{"formula": "orthorhombic SrIn3Sn", "sg": "No. 63", "case": "neutral Sr vacancy, strontium chemical potential at its upper limit", "xc": "ML-r²SCAN", "E_form [eV]": 2.23}
{"formula": "Fe8Co3Ga", "sg": "P4/mmm", "case": "neutral Co vacancy, Co-rich", "xc": "ML-r²SCAN", "E_form [eV]": 2.01}
{"formula": "orthorhombic SrScZr2O4", "sg": "No. 74", "case": "neutral O vacancy, oxygen chemical potential at its upper limit", "xc": "ML-r²SCAN", "E_form [eV]": 6.37}
{"formula": "rhombohedral RuV(BO3)2", "sg": "No. 148", "case": "neutral O vacancy, oxygen chemical potential at its upper limit", "xc": "ML-r²SCAN", "E_form [eV]": 5.67}
{"formula": "MnPd5Au2", "sg": "I4/mmm", "case": "neutral Au vacancy, Au-rich", "xc": "ML-r²SCAN", "E_form [eV]": 1.34}
{"formula": "BaTh5O11", "sg": "P21/c", "case": "neutral Ba vacancy, Ba-rich", "xc": "ML-r²SCAN", "E_form [eV]": 8.57}
{"formula": "monoclinic Ca8RhIn2", "sg": "No. 12", "case": "neutral Ca vacancy, calcium chemical potential at its upper limit", "xc": "ML-r²SCAN", "E_form [eV]": 1.06}
{"formula": "cubic Bi3OS3", "sg": "No. 229", "case": "neutral S vacancy, sulfur chemical potential at its upper limit", "xc": "ML-r²SCAN", "E_form [eV]": 0.67}
{"formula": "rhombohedral Mg3(RhO3)2", "sg": "No. 167", "case": "neutral O vacancy, oxygen chemical potential at its upper limit", "xc": "ML-r²SCAN", "E_form [eV]": 3.71}
{"formula": "tetragonal Pd6AgAl", "sg": "No. 123", "case": "neutral Ag vacancy, silver chemical potential at its upper limit", "xc": "ML-r²SCAN", "E_form [eV]": 1.29}
{"formula": "cubic CdLa3Al4S12", "sg": "No. 229", "case": "neutral S vacancy, sulfur chemical potential at its upper limit", "xc": "ML-r²SCAN", "E_form [eV]": -0.40}
{"formula": "Y8MgCd3O16", "sg": "P-4m2", "case": "neutral O vacancy, O-rich", "xc": "ML-r2SCAN+rVV10", "E_form [eV]": 4.93}
{"formula": "orthorhombic AcHf2Y3", "sg": "No. 71", "case": "neutral Y vacancy, yttrium chemical potential at its upper limit", "xc": "ML-r²SCAN", "E_form [eV]": 1.84}
{"formula": "BaSr2Fe6P6", "sg": "P4/mmm", "case": "neutral Fe vacancy, Fe-rich", "xc": "ML-r²SCAN", "E_form [eV]": 0.94}
{"formula": "cubic NbTaC2", "sg": "No. 227", "case": "neutral C vacancy, carbon chemical potential at its upper limit", "xc": "ML-r²SCAN", "E_form [eV]": 0.20}
{"formula": "SrAg2MnV2O8", "sg": "P1", "case": "neutral O vacancy, O-rich", "xc": "ML-r2SCAN+U", "E_form [eV]": 3.85}